formula; symmetry; system; method; remark; E_form at the VBM (q = 0) [eV]
rhodium diphosphide; P21/c; oxygen atom occupying a phosphorus lattice site (OP), in the growth that favours it most; ML-r²SCAN with HSE06 band edges; further charges may be stable; 1.78
Ag2SnTe2Se; Cmc21; Hf on Sn's site, in the growth that favours it most; ML-r²SCAN+rVV10 with HSE06 band edges; further charges may be stable; 1.01
Hg3Se2S; C2; Hg on Se's site, in the growth that favours it most; ML-r²SCAN with HSE06 band edges; further charges may be stable; 1.30
hafnium diselenide; P-3m1; hydrogen interstitial (H_i), in the growth that favours it most; ML-r²SCAN+rVV10 with HSE06 band edges; further charges may be stable; 1.88
TmAgS2; P212121; interstitial Ag, in the growth that favours it most; ML-r²SCAN with HSE06 band edges; further charges may be stable; 2.06
As2S3O12; P21/c; sulfur-on-arsenic antisite defect (SAs), in the growth that favours it most; ML-r²SCAN+rVV10 with HSE06 band edges; further charges may be stable; 1.70
Sr16Ge15VO48; Fm-3m; hydrogen interstitial (H_i), in the growth that favours it most; ML-r²SCAN with HSE06 band edges; further charges may be stable; 1.38
bismuth selenite; P21/c; nitrogen atom occupying an oxygen lattice site (NO), in the growth that favours it most; ML-r²SCAN with HSE06 band edges; further charges may be stable; 4.02
SrAgP; P63/mmc; Tb-for-Ag substitution, under the most favorable growth conditions for the defect; ML-r²SCAN with HSE06 band edges; further charges may be stable; 3.21
CaZn2Sb2; P-3m1; lithium atom occupying a calcium lattice site (LiCa), in the growth that favours it most; ML-r²SCAN+rVV10 with HSE06 band edges; further charges may be stable; 0.12
Zn6Se5S; C2/m; iron atom occupying a zinc lattice site (FeZn), in the growth that favours it most; ML-r²SCAN with HSE06 band edges; further charges may be stable; 0.12
AgMg2GaS4; I-42m; strontium atom occupying a silver lattice site (SrAg), in the growth that favours it most; ML-r²SCAN with HSE06 band edges; further charges may be stable; 3.11
MgZrIrIn; F-43m; V on In's site, in the growth that favours it most; ML-r²SCAN with HSE06 band edges; further charges may be stable; 0.95
BaAgTeF; P4/nmm; vacant fluorine site (VF), in the growth that favours it most; ML-r²SCAN with HSE06 band edges; further charges may be stable; 2.03
CuScS2; R3m; copper self-interstitial (Cu_i), in the growth that favours it most; ML-r²SCAN+rVV10 with HSE06 band edges; further charges may be stable; 1.55
actinium chloride; P63/m; zirconium atom occupying an actinium lattice site (ZrAc), in the growth that favours it most; ML-r²SCAN+rVV10 with HSE06 band edges; further charges may be stable; 1.43